Rough figures, taken from calculations and perturbed at random

According to approximate hybrid DFT (HSE06), Sc on Ce's site next to a vacancy of O in ceria (CeO2) in Fm-3m has a binding energy (positive if they attract) (Sc_Ce(0) + v_O(+2) → Sc_Ce–v_O(+2)) of 0.89 eV. At the approximate hybrid DFT (HSE06) level, a defect pair of C substituting for O and Sr substituting for Zr (C_O–Sr_Zr) in monoclinic ZrO2 in #14 (remark: the host may rearrange around Sr_Zr(0)) shows a binding energy (positive if they attract) (between neutral defects) of 4.98 eV. At the approximate hybrid DFT (HSE06) level, a defect pair of Sr substituting for La and Sr substituting for La (Sr_La–Sr_La) in A-type La2O3 shows a binding energy (positive if they attract) (Sr_La(-1) + Sr_La(-1) → Sr_La–Sr_La(-2)) of -0.08 eV. According to approximate hybrid DFT (HSE06), a divacancy (V2) (V_C–V_C) in diamond (C) has a binding energy (positive if they attract) (between neutral defects) of 3.65 eV. At the approximate hybrid DFT (HSE06) level, a defect pair of K substituting for Sn and N substituting for O (K_Sn–N_O) in alpha-SnO in #129 shows a binding energy (positive if they attract) (Fermi level at the valence band's top) of -1.34 eV. At the approximate hybrid DFT (HSE06) level, a defect pair of F substituting for S and a vacancy on the S sublattice (F_S–V_S) in 2H-MoS2 shows a binding energy (positive if they attract) (F_S(0) + v_S(0) → F_S–v_S(0)) of 0.07 eV. According to approximate hybrid DFT (HSE06), a defect pair of C substituting for O and interstitial Cu (C_O–Cu_i) in α-Al2O3 (remark: C_O–Cu_i(+7) may not be converged; the host may rearrange around C_O–Cu_i(+7); C_O(+4) may not be converged; a level of C_O–Cu_i may be missing) has a binding energy (positive if they attract) (C_O(+4) + Cu_i(+3) → C_O–Cu_i(+7)) of -1.83 eV. According to approximate hybrid DFT (HSE06), Ti on Hf's site next to interstitial O in monoclinic HfO2 in P21/c has a binding energy (positive if they attract) (Fermi level at mid-gap) of 0.02 eV. According to approximate hybrid DFT (HSE06), a defect pair of Ge substituting for Al and S substituting for N (Ge_Al–S_N) in w-AlN has a binding energy (positive if they attract) (Ge_Al(+1) + S_N(+1) → Ge_Al–S_N(+2)) of -0.45 eV. According to approximate hybrid DFT (HSE06), a defect pair of interstitial H and interstitial H (H_i–H_i) in ordered Hf0.5Zr0.5O2 in #7 (ordered mixed crystal) has a binding energy (positive if they attract) (Fermi level at the conduction band's bottom) of 0.52 eV. According to approximate hybrid DFT (HSE06), a defect pair of C substituting for Si and Ga substituting for Si (C_Si–Ga_Si) in alpha-quartz SiO2 has a binding energy (positive if they attract) (between neutral defects) of 1.68 eV. According to approximate hybrid DFT (HSE06), a defect pair of Si substituting for Al and Si substituting for Al (Si_Al–Si_Al) in rhombohedral perovskite LaAlO3 has a binding energy (positive if they attract) (Fermi level at the conduction band's bottom) of -0.53 eV. According to approximate hybrid DFT (HSE06), a defect pair of F substituting for C and P substituting for C (F_C–P_C) in 4H-SiC (remark: F_C–P_C(+4) may not be converged) has a binding energy (positive if they attract) (F_C(+3) + P_C(+1) → F_C–P_C(+4)) of -1.55 eV. According to approximate hybrid DFT (HSE06), a defect pair of F substituting for Te and a vacancy on the Cd sublattice (F_Te–V_Cd) in cubic CdTe has a binding energy (positive if they attract) (between neutral defects) of 1.5 eV. At the approximate hybrid DFT (HSE06) level, a defect pair of Al substituting for Ga and interstitial F (Al_Ga–F_i) in wurtzite GaN (remark: Al_Ga–F_i can rearrange into a lower defect; F_i can rearrange into a lower defect) shows a binding energy (positive if they attract) (Al_Ga(0) + F_i(-1) → Al_Ga–F_i(-1)) of 0.11 eV. At the approximate hybrid DFT (HSE06) level, a defect pair of Be substituting for Ga and interstitial Li (Be_Ga–Li_i) in β-Ga2O3 shows a binding energy (positive if they attract) (Be_Ga(-1) + Li_i(+1) → Be_Ga–Li_i(0)) of 1.2 eV. According to approximate hybrid DFT (HSE06), a defect pair of substitutional C and substitutional N (C_Si–N_Si) in c-Si has a binding energy (positive if they attract) (Fermi level at mid-gap) of 0.66 eV. According to approximate hybrid DFT (HSE06), a defect pair of N substituting for O and the Zn self-interstitial (N_O–Zn_i) in wurtzite ZnO has a binding energy (positive if they attract) (between neutral defects) of 2.78 eV. At the approximate hybrid DFT (HSE06) level, Mg on Ti's site next to interstitial H in tetragonal SrTiO3 in I4/mcm (remark: sensitive to the host's soft mode; the perfect host can distort, which the reference lacks) shows a binding energy (positive if they attract) (Mg_Ti(-2) + H_i(+1) → Mg_Ti–H_i(-1)) of 0.15 eV. At the approximate hybrid DFT (HSE06) level, a defect pair of F substituting for O and a vacancy on the Si sublattice (F_O–V_Si) in Hf1 O4 Si1 in #141 (remark: the host may rearrange around F_O–v_Si(+2); a lower state of F_O–v_Si(+2) may be missing; F_O–v_Si can rearrange into a lower defect; v_Si(+2) can rearrange into a lower defect; the host may rearrange around v_Si(+2); v_Si can rearrange into a lower defect) shows a binding energy (positive if they attract) (Fermi level at the valence band's top) of 3.09 eV. At the approximate hybrid DFT (HSE06) level, Al on Si's site next to a vacancy of N in β-Si3N4 in P63/m shows a binding energy (positive if they attract) (Fermi level at mid-gap) of 1.34 eV. At the approximate hybrid DFT (HSE06) level, a defect pair of Si substituting for Ga and interstitial H (Si_Ga–H_i) in CuAu-I ordered In0.5Ga0.5As (ordered mixed crystal) (remark: Si_Ga–H_i(+2) can rearrange into a lower defect) shows a binding energy (positive if they attract) (Si_Ga(+1) + H_i(+1) → Si_Ga–H_i(+2)) of -0.3 eV. At the approximate hybrid DFT (HSE06) level, a defect pair of B substituting for Si and interstitial O (B_Si–O_i) in zinc-blende Si0.5Ge0.5 in #216 (ordered mixed crystal) (remark: B_Si(-1) can rearrange into a lower defect) shows a binding energy (positive if they attract) (between neutral defects) of 0.95 eV. According to approximate hybrid DFT (HSE06), a defect pair of C substituting for P and P on the In site (C_P–P_In) in ZB InP has a binding energy (positive if they attract) (Fermi level at mid-gap) of 1 eV.